Estimates for ideal, clean interfaces

estimated r²SCAN+rVV10 gives a PtIn₂(111)/aluminum arsenide (111)A stack (remark: this method failed a lab check: work of separation) an ideal work of separation (W_sep) of 1.35 J/m^2. estimated r²SCAN+rVV10 gives a NbIr₃(110)/Sr₂Ru₃O₁₀(10-1) stack an ideal work of separation (W_sep) of 4.35 J/m^2.